Estimates for ideal, clean interfaces

At the surrogate r2SCAN+rVV10 level, GeF2(100) on a PtS(112) substrate shows an ideal work of separation (W_sep) of 1 J/m2. At the surrogate r2SCAN+rVV10 level, the interface between Al(001) and litharge-type SnO(001) (remark: this method failed a lab check: a work of adhesion's change between two substrates) shows a separation work of 0.55 J/m2. According to surrogate r2SCAN+rVV10, Pnma IrSi(101) on P63/mcm Hf5Ge3(10-10) has an ideal work of separation (W_sep) of 4.28 J/m2. At the surrogate r2SCAN+rVV10 level, YbIn(111) on a BeF2(10-11) substrate (remark: this method failed a lab check: work of separation) shows an ideal work of separation (W_sep) of 1.01 J/m2. According to surrogate r2SCAN+rVV10, hexagonal NbN(10-10) on a Li2PdO2(011) substrate (remark: this method failed a lab check: work of separation) has an ideal work of separation (W_sep) of 0.87 J/m2. At the surrogate r2SCAN+rVV10 level, Sn(100) on a BaNbO3(110) substrate shows an ideal work of separation (W_sep) of 0.94 J/m2. According to surrogate r2SCAN+rVV10, C2/m TiO(20-1) on C2/m CuAl(11-2) has an ideal work of separation (W_sep) of 2.13 J/m2. At the surrogate r2SCAN+rVV10 level, P213 PdGa(100) on Fm-3m KI(100) (remark: this method failed a lab check: work of separation) shows an ideal work of separation (W_sep) of 0.62 J/m2. According to surrogate r2SCAN+rVV10, R32 Ni3S2(01-12) on I41/amd Sn(110) has an ideal work of separation (W_sep) of 2.07 J/m2. At the surrogate r2SCAN+rVV10 level, cubic NbN(100) on a MgCN2(01-12) substrate (remark: this method failed a lab check: work of separation) shows an ideal work of separation (W_sep) of 1.28 J/m2. According to surrogate r2SCAN+rVV10, SrCN2(01-12) on a Co3O4(100) substrate has an ideal work of separation (W_sep) of 1.51 J/m2. At the surrogate r2SCAN+rVV10 level, ScPd3(100) on a NiTe2(0001) substrate shows an ideal work of separation (W_sep) of 2.06 J/m2. At the surrogate r2SCAN+rVV10 level, ZrTe3(001) on an YGe3(010) substrate shows an ideal work of separation (W_sep) of 1.77 J/m2. At the surrogate r2SCAN+rVV10 level, IrO2(110) on a ScPd3(100) substrate shows an ideal work of separation (W_sep) of 3.82 J/m2. At the surrogate r2SCAN+rVV10 level, the interface between Pb(111) and In2O3(110) (bixbyite type) (remark: this method failed a lab check: a work of adhesion's change between two substrates) shows a separation work of 1.08 J/m2. According to surrogate r2SCAN+rVV10, HfSiS(001) on a GaF3(01-12) substrate (remark: this method failed a lab check: work of separation) has an ideal work of separation (W_sep) of 0.77 J/m2. At the surrogate r2SCAN+rVV10 level, MgO(100) on a CsICl2(11-20) substrate shows an ideal work of separation (W_sep) of 0.31 J/m2. At the surrogate r2SCAN+rVV10 level, Nb4N5(100) on a ZnAl2S4(100) substrate (remark: this method failed a lab check: work of separation) shows an ideal work of separation (W_sep) of 1.33 J/m2. At the surrogate r2SCAN+rVV10 level, SnSe(010) [Cmcm] on a cubic CdSe(100) substrate shows an ideal work of separation (W_sep) of 0.44 J/m2. At the surrogate r2SCAN+rVV10 level, P4/mmm TiAlN2(001) [rock salt (100)] on Fm-3m LaBi(100) shows an ideal work of separation (W_sep) of 1.09 J/m2. At the surrogate r2SCAN+rVV10 level, Ti5Al2C3(0001) on a LaGaO3(100) substrate (remark: this method failed a lab check: work of separation) shows an ideal work of separation (W_sep) of 3.62 J/m2. According to surrogate r2SCAN+rVV10, Hf2Si(001) on a Rb2S5(001) substrate (remark: this method failed a lab check: work of separation) has an ideal work of separation (W_sep) of 4.11 J/m2. According to surrogate r2SCAN+rVV10, the interface between Ce(111) and FeB-type TiSi(001) (remark: this method has passed no lab check, and failed one on pairs that react) has a separation work of 2.69 J/m2. At the surrogate r2SCAN+rVV10 level, TaB(010) on a TaC(100) substrate shows an ideal work of separation (W_sep) of 6.14 J/m2. According to surrogate r2SCAN+rVV10, ZrRh3(110) on a SrSnO3(001) substrate (remark: this method failed a lab check: work of separation) has an ideal work of separation (W_sep) of 2.62 J/m2. According to surrogate r2SCAN+rVV10, NbAs2(001) on a Ni3Sn4(100) substrate has an ideal work of separation (W_sep) of 2.67 J/m2. According to surrogate r2SCAN+rVV10, the interface between Ti(0001) and rock salt-type KCl(110) (remark: this method failed a lab check: a work of adhesion's change between two substrates) has a separation work of 0.75 J/m2. At the surrogate r2SCAN+rVV10 level, NdHg(100) on a Mo2C(111) substrate shows an ideal work of separation (W_sep) of 3.31 J/m2. At the surrogate r2SCAN+rVV10 level, Cu3Au(110) on a Mg2GeO4(111) substrate (remark: this method failed a lab check: work of separation) shows an ideal work of separation (W_sep) of 1.69 J/m2. According to surrogate r2SCAN+rVV10, TiRu(110) on an InAs(110) substrate (remark: this method failed a lab check: work of separation) has an ideal work of separation (W_sep) of 2.52 J/m2. At the surrogate r2SCAN+rVV10 level, Sn(101) on a Hf(10-10) substrate shows an ideal work of separation (W_sep) of 2.89 J/m2. According to surrogate r2SCAN+rVV10, SrRuO3(010) on a Mg3Sb2(0001) substrate (remark: this method failed a lab check: work of separation) has an ideal work of separation (W_sep) of 2.55 J/m2.